ML-r2SCAN gives VRhAu₆ (P4/mmm, tetragonal) a highest plasma frequency of 3.57 eV.
ML-r2SCAN gives BiMg₂VO₆ (Cmcm, orthorhombic) (at a temperature of 300 K) a four phonon percent of heat carrying phonons scattering of 12.9.
ML-r²SCAN+rVV10 shifted to the HSE06 gap predicts that NaAcSe2 (I4122) has a direct absorption at 589 nm of 0.0 per μm.
ML-r²SCAN+rVV10 gives monoclinic Pt₅Se₄(001) on an orthorhombic FeAl₆(100) substrate a contact potential of 1.38 eV.